Crystal	Method	Remark	Static dielectric constant
a-Si0.72Y0.23P0.05O1.91	ML-DFT (r2SCAN)	a learned potential made the glass	6.41
amorphous W47Ni36P12Ti5 oxide	ML-DFT (r2SCAN)	a learned potential made the glass	9.4
amorphous Nb90Fe10 oxide	ML-DFT (r2SCAN)	a learned potential made the glass	23.9
amorphous Si62B27Ca11 oxynitride with 30% N	ML-DFT (r2SCAN)	a learned potential made the glass	5.91
a-Mg0.22S0.78	ML-DFT (r2SCAN)	a learned potential made the glass	7.28
a-As0.11Se0.75S0.14	ML-DFT (r2SCAN)	a learned potential made the glass	8.2
a-Te0.82Ge0.18Ox	ML-DFT (r2SCAN)	a learned potential made the glass	19.3
a-Ge0.2Te0.51Se0.29	ML-DFT (r2SCAN)	a learned potential made the glass	18.0
a-Si0.57Zr0.33Y0.1O1.95	ML-DFT (r2SCAN)	a learned potential made the glass	9.3
amorphous Hf57Cu24Ta19 oxide	ML-DFT (r2SCAN)	a learned potential made the glass	18.9
a-Mg0.52Sn0.41Zn0.07O1.41	ML-DFT (r2SCAN)	a learned potential made the glass	12.9
a-Sb0.28S0.72	ML-DFT (r2SCAN)	a learned potential made the glass	15.0